Values estimated by a neural network for known or invented materials (not simulated directly):

We ran ML-r2SCAN+rVV10 on the Sm–Sc antisite pair in rhombohedral Sc3SmNd4Se8 [R-3m] (charge: 0) and found that its close anti-site pair energy is -0.07 eV.
When Sn12Ni4Sr [Im-3] is calculated with ML-r²SCAN, the formation energy from the elements is -0.16 eV/atom.
We ran ML-r2SCAN+rVV10 with HSE06 band edges on trigonal Sc2C (0001) on top of tetragonal PbTiO3 (100) (remark: this method failed a lab check) and found that its E_c − E_F at the interface is 0.15 eV.
We ran ML-r²SCAN on amorphous Ge51Si49 (remark: a learned potential made the glass) and found that its zero-frequency dielectric constant is 17.4.
When Zn2BaK2Se4 [C2/m] is calculated with ML-r2SCAN+rVV10, the electron effective mass is 0.28 m_0.
When the point defect F_O in Pt2MgBaO6 [Pnma] is calculated with ML-HSE06 (remark: further charges may be stable), the charge-state transition level (1+/0) referenced to the VBM is 1.53 eV.
When the (110) surface of Pb26BeS27 [I4/mmm] is calculated with ML-r2SCAN+rVV10, the IP is 4.64 eV.
We ran ML-r2SCAN+rVV10 on amorphous Bi59Nb20Te21 oxide (remark: a learned potential made the glass) and found that its density ρ is 7.12 g/cm^3.
When CuBeGeO4 [C2] is calculated with ML-r²SCAN, the bulk modulus B_0 is 134 GPa.
We ran ML-BEEF-vdW, on RPBE's structures on the (0 1 0) Cu5Ni surface [Cmmm] and found that its adsorption energy ΔE_O calculated with the BEEF-vdW functional is 0.73 eV.
We ran ML-r2SCAN+D3 on amorphous Se–S (63 at.% Se and 37 at.% S) (remark: a learned potential made the glass) and found that its formation energy E_f is 0.08 eV/atom.
When the Al0.0625Ga0.9375As0.9375Sb0.0625–AlAs1−xPx (x = 0.3125) heterointerface on a (001) Si0.28125Ge0.59375Sn0.125 substrate is calculated with ML-HSE06 with spin–orbit coupling (remark: this method failed a lab check), the electron barrier from Al0.0625Ga0.9375As0.9375Sb0.0625 into AlAs0.6875P0.3125 is -0.01 eV.
We ran ML-HSE06 with spin–orbit coupling on the InxAl1−xAs (x = 0.1875)–In0.625Al0.1875Ga0.1875As0.1875P0.8125 heterointerface on a (110) In0.625Al0.375As substrate (remark: this method failed a lab check) and found that its electron barrier from In0.1875Al0.8125As into In0.625Al0.1875Ga0.1875As0.1875P0.8125 is -0.42 eV.
We ran ML-r2SCAN+rVV10 on Hg7CdSr4Ge8 [I4/mmm] and found that its shear modulus μ is 18.5 GPa.
We ran ML-r2SCAN with HSE06 band edges on the point defect Mg_Hg in HgMg2Se2S [Cmc21] (remark: further charges may be stable) and found that its charge-state transition level (1+/0) referenced to the VBM is 0.04 eV.
When Ga3La5Ba [P63/mcm] is calculated with ML-r²SCAN, the formation energy from the elements is -0.43 eV/atom.
When the (2 0 -1) BaNaP3O6N3H3 surface [C2/m] is calculated with ML-r²SCAN, the IP is 6.17 eV.
We ran ML-r²SCAN on the (100) surface of MgNi5As4 [I41md] and found that its surface energy is 0.73 J/m2.
When I41/amd Mo2N(101) on P21/c BaO2H2(001) is calculated with ML-r2SCAN+rVV10 with HSE06 band edges (remark: this method failed a lab check), the E_c − E_F at the interface is 1.70 eV.
When Cu2CdGe3S8 [P-4] is calculated with ML-r2SCANh (remark: without LO-TO splitting), the top zone-centre optical mode is 415 cm-1.
We ran ML-r2SCAN with hybrid band edges on the a-Ca0.5P0.5O1.5N0.17–1L-MoSe2 interface (remark: a learned potential made the glass; this method failed a lab check) and found that its conduction band offset (barrier for electrons) is 3.15 eV.
When the point defect Al_Be in BeMgTe2 [I-42d] is calculated with an ML model of the study of a defect (r2SCAN, against HSE06's band edges, with one trapped carrier's self-interaction removed) (remark: further charges may be stable), the E_form (mid-gap Fermi level, growth conditions favoring the defect) is 0.21 eV.
When Mg6TlNaS8 [Fm-3m] is calculated with ML-HSE06, the predicted energy gap is 1.75 eV.
When the cubic La2Hf2O7 (110)/NaZnP (110) [F-43m] interface is calculated with ML-r2SCAN+rVV10 with HSE06 band edges, the hole barrier from La2Hf2O7 into NaZnP is -3.29 eV.
We ran ML-r2SCAN+rVV10 on the (10-17) surface of Pt16Sn15S17 [R3] and found that its surface energy is 1.20 J/m2.
We ran ML-HSE06 on amorphous Y49Si48Ti3 oxide (remark: a learned potential made the glass) and found that its predicted electronic band gap taking tail states into account is 5.19 eV.
When the (0001) surface of Ti2Be3Si [R-3m] is calculated with ML-PBEsol, the surface energy is 2.49 J/m2.
We ran ML-r²SCAN on MoP2S [C2/m] and found that its unscreened plasma frequency is 2.84 eV.
When C49 ZrSi2 (010) on top of cubic SrN2O6 (111) is calculated with ML-r2SCAN+rVV10 with HSE06 band edges (remark: this method failed a lab check), the E_c − E_F at the interface is 0.87 eV.
When the (11-22) TcRe2Fe2YO11 surface [P31m] is calculated with ML-r²SCAN, the IP is 4.60 eV.
When amorphous lanthanum aluminum gallium oxide (La0.54Al0.27Ga0.19O1.5) is calculated with an ML model of a learned potential, the density ρ is 5.11 g/cm^3.
When the CaHfO3–NaTaO3 heterointerface on a (001) LaScO3 substrate is calculated with an ML model of a dielectric-dependent hybrid with spin–orbit coupling (remark: this method failed a lab check), the hole barrier from CaHfO3 into NaTaO3 is -0.38 eV.